{"compound": "junction between Ba0.5Pb0.5Hf0.5Ti0.5O3 and Sr0.5Pb0.5HfO3 grown on Ba0.5Pb0.5Hf0.5Ti0.5O3(001)", "method": "an ML model of a dielectric-dependent hybrid+SOC", "remark": "this method failed a lab check", "conduction band offset of Sr0.5Pb0.5HfO3 with respect to Ba0.5Pb0.5Hf0.5Ti0.5O3 [eV]": 0.88}
{"compound": "junction between β-Ga2O3 and β-Al0.5In0.5GaO3 grown on β-Ga2O3(−201)", "method": "an ML model of a dielectric-dependent hybrid+SOC", "remark": "this method failed a lab check", "conduction band offset of β-Al0.5In0.5GaO3 with respect to β-Ga2O3 [eV]": 0.11}
{"compound": "junction between lead titanate and KTa0.5Nb0.5O3 grown on LaGaO3(001)", "method": "an ML model of a dielectric-dependent hybrid+SOC", "remark": "this method failed a lab check", "conduction band offset of KTa0.5Nb0.5O3 with respect to PbTiO3 [eV]": -0.24}
{"compound": "junction between lanthanum scandate and BaHf0.5Sn0.5O3 grown on BaHf0.25Ti0.75O3(001)", "method": "an ML model of a dielectric-dependent hybrid+SOC", "remark": "this method failed a lab check", "conduction band offset of BaHf0.5Sn0.5O3 with respect to LaScO3 [eV]": 0.17}
{"compound": "SrHfO3/BaHf0.75Ti0.25O3 on Sr0.5Pb0.5HfO3(001)", "method": "an ML model of a dielectric-dependent hybrid+SOC", "remark": "this method failed a lab check", "conduction band offset of BaHf0.75Ti0.25O3 with respect to SrHfO3 [eV]": -1.70}
{"compound": "junction between strontium zirconate and strontium stannate grown on PbSnO3(001)", "method": "an ML model of a dielectric-dependent hybrid+SOC", "remark": "this method failed a lab check", "conduction band offset of SrSnO3 with respect to SrZrO3 [eV]": -1.86}
{"compound": "junction between Ba0.5Pb0.5ZrO3 and sodium niobate grown on SrTiO3(001)", "method": "an ML model of a dielectric-dependent hybrid+SOC", "remark": "this method failed a lab check", "conduction band offset of NaNbO3 with respect to Ba0.5Pb0.5ZrO3 [eV]": -1.27}
{"compound": "junction between La0.5Bi0.5Al0.75Sc0.25O3 and AgTa0.5Nb0.5O3 grown on KTa0.25Nb0.75O3(001)", "method": "an ML model of a dielectric-dependent hybrid+SOC", "remark": "this method failed a lab check", "conduction band offset of AgTa0.5Nb0.5O3 with respect to La0.5Bi0.5Al0.75Sc0.25O3 [eV]": -1.10}
{"compound": "junction between BaZr0.75Ti0.25O3 and lead hafnate grown on KNb0.25Sb0.75O3(001)", "method": "an ML model of a dielectric-dependent hybrid+SOC", "remark": "this method failed a lab check", "conduction band offset of PbHfO3 with respect to BaZr0.75Ti0.25O3 [eV]": -0.31}
{"compound": "junction between silver niobate and potassium tantalate grown on SrTiO3(001)", "method": "an ML model of a dielectric-dependent hybrid+SOC", "remark": "this method failed a lab check", "conduction band offset of KTaO3 with respect to AgNbO3 [eV]": 0.61}
{"compound": "junction between barium titanate and YSc0.25In0.75O3 grown on AgTaO3(001)", "method": "an ML model of a dielectric-dependent hybrid+SOC", "remark": "this method failed a lab check", "conduction band offset of YSc0.25In0.75O3 with respect to BaTiO3 [eV]": 2.11}
{"compound": "junction between La0.5Bi0.5Al0.5Sc0.5O3 and strontium zirconate grown on AgTaO3(001)", "method": "an ML model of a dielectric-dependent hybrid+SOC", "remark": "this method failed a lab check", "conduction band offset of SrZrO3 with respect to La0.5Bi0.5Al0.5Sc0.5O3 [eV]": 1.01}